# A fitted model's guesses for materials that may not exist

- Ta2Nb4InSn (Pmmm, #47): ML-PBEsol shear modulus 38 GPa
- WCoAl (Cmcm, #63): ML-r2SCAN shear modulus 133 GPa
- PbIn6O8 (Pm-3, #200): ML-r2SCAN shear modulus 33 GPa
- Sc6P5O (C2/m, #12): ML-r2SCAN shear modulus 76 GPa
- Hf3Mo2Au (Cmmm, #65): ML-r2SCAN shear modulus 61 GPa
- CdTaHf2N2 (P6_3/mmc, #194): ML-r2SCAN shear modulus 109 GPa
- LuCuO3 (Pnma, #62): ML-r2SCAN+U+rVV10 shear modulus 74 GPa
- Dy18Fe4Ni2Sn3 (P-3m1, #164): ML-r2SCAN shear modulus 30 GPa
- Fe2O(SeO4)2 (C2/m, #12): ML-r2SCAN+U shear modulus 33 GPa
- LaAg2Al (P-6m2, #187): ML-r2SCAN shear modulus 24 GPa
- La2NiS (Cmcm, #63): ML-r2SCAN shear modulus 26 GPa
- orthorhombic Ag8SiS6: ML-r2SCAN+rVV10 shear modulus 14 GPa
- ordered Sn0.2Ge0.8Te (R3m, #160): ML-r2SCAN+rVV10 shear modulus 26 GPa
- Cs2Sr(CO3)2 (R-3m, #166): ML-r2SCAN+U shear modulus 17 GPa
- LaMn3Cu2 (R-3m, #166): ML-r2SCAN shear modulus 37 GPa
- Nb2Sn5 (P4/mbm): ML-r2SCAN+rVV10 shear modulus 44 GPa